Values estimated by a neural network:

Q: What does ML-r2SCAN give for Ga3N5Sr3 [C2/c, #15]?
A: The direction-averaged phonon thermal conductivity of the isotopically pure crystal at 300 K from the Boltzmann transport equation with r2SCAN is 2.46 W/m·K.

Q: What does ML-r2SCAN+rVV10 give for AsBa2CaP4Sn [P21, #4] (at 300 K)?
A: The lattice thermal conductivity κ_pure of isotopically pure material is 1.28 W/m·K.